{"formula": "triclinic Ba2Sr3ReSn4O15", "sg": "P1", "case": "native O interstitial (O_i)", "xc": "an ML model of the study of a defect (r²SCAN, against HSE06's band edges)", "remark": "further charges may be stable", "defect formation enthalpy at mid-gap E_F under the growth conditions most favourable to the defect [eV]": 2.37}
{"formula": "AgZnInSe3", "sg": "Cm", "case": "C on In's site, in the growth that favours it most", "xc": "ML-r²SCAN+rVV10 with HSE06 band edges", "remark": "further charges may be stable", "defect formation energy with E_F halfway between the VBM and CBM [eV]": 3.11}
{"formula": "Cd4ZnBe3S8", "sg": "P-4", "case": "Na on Cd's site", "xc": "an ML model of the study of a defect (r²SCAN+rVV10, against HSE06's band edges, with one trapped carrier's self-interaction removed)", "remark": "further charges may be stable", "defect formation enthalpy at mid-gap E_F under the growth conditions most favourable to the defect [eV]": 0.15}
{"formula": "rhombohedral Hf(SeO3)2", "sg": "R-3", "case": "Nb-on-Hf substitution (NbHf), in the growth that favours it most", "xc": "ML-r²SCAN with HSE06 band edges", "remark": "further charges may be stable", "defect formation energy with E_F halfway between the VBM and CBM [eV]": 1.36}
{"formula": "rhombohedral Ga2O3", "sg": "R-3c", "case": "Zn-on-Ga substitution (ZnGa), in the growth that favours it most", "xc": "ML-r²SCAN with HSE06 band edges", "remark": "further charges may be stable", "defect formation energy with E_F halfway between the VBM and CBM [eV]": 1.28}
{"formula": "rhombohedral Te2Se", "sg": "R3m", "case": "N-on-Se substitution (NSe), in the growth that favours it most", "xc": "ML-r²SCAN with HSE06 band edges", "remark": "further charges may be stable", "defect formation energy with E_F halfway between the VBM and CBM [eV]": 3.33}
{"formula": "monoclinic Rb2Li4S3", "sg": "C2/m", "case": "Br-on-S substitution (BrS), in the growth that favours it most", "xc": "ML-r²SCAN with HSE06 band edges", "remark": "further charges may be stable", "defect formation energy with E_F halfway between the VBM and CBM [eV]": -0.15}
{"formula": "orthorhombic CaGeO3", "sg": "Pnma", "case": "Sn-on-Ca substitution (SnCa)", "xc": "an ML model of the study of a defect (r²SCAN, against HSE06's band edges, with one trapped carrier's self-interaction removed)", "remark": "further charges may be stable", "defect formation enthalpy at mid-gap E_F under the growth conditions most favourable to the defect [eV]": -0.02}
{"formula": "rhombohedral TlLuTe2", "sg": "R-3m", "case": "N-on-Te substitution (NTe), in the growth that favours it most", "xc": "ML-r²SCAN+rVV10 with HSE06 band edges", "remark": "further charges may be stable", "defect formation energy with E_F halfway between the VBM and CBM [eV]": 0.85}
{"formula": "BePd(WO3)2", "sg": "C2/c", "case": "As on W's site", "xc": "an ML model of the study of a defect (r²SCAN, against HSE06's band edges)", "remark": "further charges may be stable", "defect formation enthalpy at mid-gap E_F under the growth conditions most favourable to the defect [eV]": 1.83}
{"formula": "cubic In7AlAs8", "sg": "F-43m", "case": "H interstitial (H_i)", "xc": "an ML model of the study of a defect (r²SCAN+rVV10, against HSE06's band edges)", "remark": "further charges may be stable", "defect formation enthalpy at mid-gap E_F under the growth conditions most favourable to the defect [eV]": 1.59}
{"formula": "orthorhombic KBa2AlTe4", "sg": "Pnma", "case": "H interstitial (H_i)", "xc": "an ML model of the study of a defect (r²SCAN+rVV10, against HSE06's band edges)", "remark": "further charges may be stable", "defect formation enthalpy at mid-gap E_F under the growth conditions most favourable to the defect [eV]": 1.59}